According to ML-DFT (r2SCAN), Ca6Y2InNi4Ge3 (Fm-3m, no. 225) has an imaginary part of the interband dielectric function at 3 eV of 9.3.
According to ML-r²SCAN+U, KTiIO6 (P312, no. 149) has a vib. free energy (100 K) of 68.8 meV atom⁻¹.
According to ML-DFT (r2SCAN), Cs4U3PbS13 (Pmc21) has a dimensionless Fröhlich hole–phonon coupling constant of 2.84.
At the ML-DFT (r2SCAN) level, Hf5AgHg2 (P42/mcm, no. 132) shows a Debye temperature θD of 232 K.